Estimates from a network trained on simulations for materials that may not exist (not calculations).

ML-r2SCAN predicts that Ni$_2$ZnSr$_2$ in P4/mbm has a λ at the reflectance dip of 518 nm.
ML-r2SCAN predicts that NiSr$_6$Ba$_8$ in R-3 has a λ at the reflectance dip of 471 nm.
ML-r2SCAN predicts that Ga$_6$Ag$_2$Cu in P4/mmm has a λ at the reflectance dip of 633 nm.
ML-r2SCAN gives Zn3Cu2NiPd3 in I4 a λ at the reflectance dip of 495 nm.
ML-r2SCAN predicts that ZnMnPdAl in F-43m has a λ at the reflectance dip of 488 nm.
ML-r2SCAN predicts that VIrRu2 in P4/mmm has a λ at the reflectance dip of 611 nm.
ML-r²SCAN+rVV10 gives Ca$_7$Sb$_2$P$_2$PdPt$_2$N in P4/mmm a λ at the reflectance dip of 496 nm.
ML-r²SCAN+rVV10 gives CuPdY$_2$ in R3m a λ at the reflectance dip of 432 nm.
ML-r2SCAN predicts that Au$_4$Pd$_3$Al$_2$Sc$_8$Mg$_5$ in C2 has a λ at the reflectance dip of 435 nm.
ML-r2SCAN gives AuPdZrS in F-43m a λ at the reflectance dip of 561 nm.
ML-r2SCAN gives Pt$_9$Pd$_2$In$_6$Al$_6$ in I4/mmm a λ at the reflectance dip of 454 nm.
ML-r2SCAN gives Mg10Zn4Ir4PtO in P4/mmm a λ at the reflectance dip of 464 nm.